Approximate values from a learned model for real and hypothetical materials (not first-principles results).

hexagonal Th3ReC4 in P-6m2, no. 187, neutral C vacancy, C-rich by ML-DFT-r2SCAN -> formation energy 0.81 eV
In0.125Ga0.875As/AlP0.5625Sb0.4375, (001) orientation, at the in-plane lattice constant of Si0.5Ge0.5 by ML-HSE06+SOC (remark: this method failed a lab check) -> valence band offset E_v(In0.125Ga0.875As) − E_v(AlP0.5625Sb0.4375) 0.05 eV